Rough figures, taken from calculations and perturbed at random

Crystal	Space group	Case	Method	Remark	Result
diamond cubic Si	Fd-3m	Sb on Si's site next to interstitial N	approximate HSE06	-	donor level (+/0) above Ev 0.38 eV
ordered Hf0.5Zr0.5O2	Pc, No. 7	lanthanum-yttrium pair (La_{Hf}–Y_{Hf}), ordered mixed crystal	approximate HSE06	the host may rearrange around La_Hf–Y_Hf(+2); the host may rearrange around La_Hf–Y_Hf(+1)	double donor level (2+/+) above Ev 0.55 eV
corundum (Al2O3)	-	carbon-gallium pair (C_{Al}–Ga_{Al})	approximate HSE06	C_Al–Ga_Al(-1) has rearranged away from the named sites; C_Al–Ga_Al(-4) has rearranged away from the named sites; the host may rearrange around C_Al–Ga_Al(-4); C_Al–Ga_Al(-4) may not be converged	transition level (-/4-) above Ev 5.93 eV
baddeleyite-type HfO2	-	magnesium-vacancy pair (Mg_{Hf}–V_{O})	approximate HSE06	-	acceptor level (0/-) above Ev 4.7 eV